Machine-learning estimates, not calculations

Within ML-r2SCAN+rVV10, a film of cubic Ca3PN (100) on tetragonal Ca4Bi2O (001) is found to have a work of separation W_sep of 0.99 J m-2.

Pt (001)/rock salt-structured ScN (001) was studied in ML-r2SCAN+rVV10 (remark: this method failed its lab check), where its work of separation W_sep equals 2.2 J m-2.

a film of cubic YZn (100) on cubic NbC (100) was studied in ML-r2SCAN+rVV10, where its work of separation W_sep equals 2.65 J m-2.

Within ML-r2SCAN+rVV10, CoAl (110)/rock salt-structured KCl (110) (remark: this method failed a lab check: a work of adhesion's change between two substrates) is found to have a work of separation W_sep of 0.38 J m-2.

Within ML-r2SCAN+rVV10, a film of trigonal Ta2C (0001) on hexagonal Ti2GaC (0001) is found to have a work of separation W_sep of 5.61 J m-2.

a film of tetragonal PdHg (101) on cubic YAg (100) was studied in ML-r2SCAN+rVV10, where its work of separation W_sep equals 2.97 J m-2.

Within ML-r2SCAN+rVV10, a film of hexagonal YB2 (11-20) on orthorhombic HfGe2 (010) is found to have a work of separation W_sep of 3.02 J m-2.

Within ML-r2SCAN+rVV10, Ag (111)/rock salt-structured NaCl (110) (remark: this method failed a lab check: a work of adhesion's change between two substrates) is found to have a work of separation W_sep of 0.47 J m-2.

Within ML-r2SCAN+rVV10, Im-3m Li(110) on I41/amd Mo2N(101) is found to have a work of separation W_sep of 2.56 J m-2.

a film of monoclinic Hf2Te (001) on orthorhombic TiSi (110) was studied in ML-r2SCAN+rVV10, where its work of separation W_sep equals 1.47 J m-2.

a film of hexagonal YCo5 (11-21) on cubic HfIr3 (111) was studied in ML-r2SCAN+rVV10, where its work of separation W_sep equals 4.32 J m-2.

Within ML-r2SCAN+rVV10, I4/mcm Ni2B(211) on R-3m RbErO2(10-14) (remark: this method failed a lab check: work of separation) is found to have a work of separation W_sep of 1.35 J m-2.

Within ML-r2SCAN+rVV10, P63/mmc Co(0001) on I-4 ZnAl2Se4(100) (remark: this method failed a lab check: work of separation) is found to have a work of separation W_sep of 1.25 J m-2.

Within ML-r2SCAN+rVV10, TiAl(101) on Y2SiO5(−111) (X2 oxyorthosilicate structure) (remark: this method failed a lab check: a work of adhesion's change between two substrates) is found to have a work of separation W_sep of 1.47 J m-2.

a film of orthorhombic PdSe2 (001) on cubic LiBr (100) was studied in ML-r2SCAN+rVV10, where its work of separation W_sep equals 0.22 J m-2.

Within ML-r2SCAN+rVV10, a film of rhombohedral Ba3As2O8 (0001) on monoclinic HfZrO4 (102) [ferroelectric hafnia (210)] is found to have a work of separation W_sep of 0.84 J m-2.

Within ML-r2SCAN+rVV10, a film of hexagonal BaAl2O4 (0001) on rhombohedral Ga2O3 (0001) is found to have a work of separation W_sep of 3.48 J m-2.

a film of orthorhombic KO (110) on rhombohedral KSmS2 (10-11) was studied in ML-r2SCAN+rVV10, where its work of separation W_sep equals 0.61 J m-2.

a film of cubic LuRh2 (110) on tetragonal Hf3Ge (100) was studied in ML-r2SCAN+rVV10, where its work of separation W_sep equals 4.59 J m-2.

a film of cubic HfO2 (111) on trigonal Mg3Nb6O11 (0001) was studied in ML-r2SCAN+rVV10, where its work of separation W_sep equals 1.52 J m-2.

Within ML-r2SCAN+rVV10, a film of tetragonal Ta2Si (101) on tetragonal AgAlS2 (110) (remark: this method failed a lab check: work of separation) is found to have a work of separation W_sep of 1.94 J m-2.

a film of tetragonal Ti5Si4 (100) on orthorhombic Ca2GeO4 (101) was studied in ML-r2SCAN+rVV10 (remark: this method failed a lab check: work of separation), where its work of separation W_sep equals 1.83 J m-2.

a film of cubic ScNi2 (100) on tetragonal Cu2ZnSnS4 (100) was studied in ML-r2SCAN+rVV10 (remark: this method failed a lab check: work of separation), where its work of separation W_sep equals 3.28 J m-2.

Within ML-r2SCAN+rVV10, a film of tetragonal In (001) on tetragonal Ta2Si (211) is found to have a work of separation W_sep of 2.16 J m-2.